Formula & Symmetry & Case & Method & Result \\
\hline
Nb12PtAl3 & Pmmm & - & ML-r2SCAN & formation energy -0.30 eV per atom \\
tetragonal AgYSeTe & P4/nmm & - & ML-r2SCAN & hole mass 0.47 m_e \\
orthorhombic Zn3AuLa2 & Fmmm & - & ML-r2SCAN & formation energy -0.54 eV per atom \\
Tl(10-10)–1L-h-BN interface & - & - & ML-r2SCAN+rVV10 & unrelaxed work of separation 0.26 J/m² \\
Y12Rh6Zn & Im-3 & (110) surface & ML-r2SCAN & work function 3.29 eV \\
Zr2Mo7N14 & Amm2 & - & ML-r2SCAN & bulk modulus 273 GPa \\
WN on ZnO(0001) & - & - & ML-r2SCAN & interface energy -1.50 J/m² \\
H dissolved in Rh at 600 K & - & - & ML-r2SCAN & free energy of segregation to grain boundaries -0.38 eV \\